Properties predicted by machine learning

Ba2Ir3Ga5 (space group Ibam); ML-DFT-r2SCAN; volume 21 Å³/atom
triclinic Cl2H6O6V4 (space group P-1, no. 2); ML-r²SCAN+rVV10 shifted to the HSE06 gap; coefficient of direct absorption for 589 nm light 0 per μm
YVO3 (space group P63cm); ML-r²SCAN+U; Curie-Weiss temperature θCW 30 K
hexagonal BiC2GaMn4 (space group P-6m2, no. 187); ML-DFT-r2SCAN; DFT+SOC formation energy 0.0 eV/atom
orthorhombic Se2SnZn (space group Ima2, no. 46); ML-r²SCAN+rVV10; crystal density 5.5 g/cm3
Y2Ga3Sn5 (space group Cmc21); ML-DFT-r2SCAN; ρ × λ (worst axis) 58 ×10⁻¹⁶ Ω m²
Y3CrS6 (space group R-3); ML-r²SCAN and HSE06; total IR intensity 5308 km/mol
tetragonal Pd3SnZr2 (space group P4mm, no. 99); ML-DFT-r2SCAN; position of the lowest plasmon resonance 13 eV
monoclinic CdO6Sr2Te (space group P21/c, no. 14); ML-DFT-r2SCAN; ΘD from the first moment of the phonon DOS 590 K
InGe4PdRu4 (space group P4mm); ML-DFT-r2SCAN; σ_abs/V for a small spherical nanoparticle in water at λ = 700–1350 nm 5.2 μm²/μm³
tetragonal AuGa3Ru2 (space group P4/mmm, no. 123); ML-DFT-r2SCAN; bulk modulus under hydrostatic loading 185 GPa
rhombohedral Ba2Gd3O15Si6Te5Tl (space group R3m, no. 160); ML-DFT-r2SCAN; total magnetic moment per atom 0.00 μB per atom
tetragonal Gd2O6TiZn (space group P4mm, no. 99); ML-DFT-r2SCAN; r²SCAN energy gap without spin-orbit interaction 2.7 eV
tetragonal CdP2 (space group P43212, no. 96), Fe interstitial defect (Fe(i)); ML-r²SCAN, against HSE06's band edges; energy separation between the deepest defect level and the nearest band edge 0.8 eV
monoclinic K2Pu2S6U (space group C2/m, no. 12); ML-r²SCAN+rVV10 and r²SCAN; stiffness matrix element C33 45 GPa
monoclinic Hg3In2Te6 (space group C2, no. 5); ML-r²SCAN+rVV10 shifted to the HSE06 gap; index of refraction at 589 nm 3.9
rhombohedral HPSr (space group R3m, no. 160); ML-DFT-r2SCAN; mh* along c 0.8 m_0
hexagonal MnNi4Pd3 (space group P6mm, no. 183); ML-DFT-r2SCAN; ⟨ε2^inter⟩ (800–2500 nm) 42
monoclinic C10Ir5Ni5Sc4Sr6 (space group P2/m, no. 10); ML-DFT-r2SCAN; Debye temperature (ΘD) 329 K
rhombohedral Li2O12RbU3 (space group R3m, no. 160); ML-DFT-r2SCAN; ab-plane hole mass 5 m_0
orthorhombic AlAsGe8 (space group Cmmm, no. 65); ML-DFT-r2SCAN; mean phonon frequency 195 cm^-1
tetragonal AlMnRh2 (space group P4/mmm, no. 123); ML-DFT-r2SCAN; density of states at the Fermi energy 0.32 per eV per atom
monoclinic As2Bi4Si3Sn6 (space group C2/m, no. 12); ML-DFT-r2SCAN; atomization energy per atom 3.2 eV/atom
trigonal Cu3KPo2 (space group P-3m1, no. 164); ML-r²SCAN+rVV10 shifted to the HSE06 gap; optical anisotropy Δn in the long-wavelength limit 0.4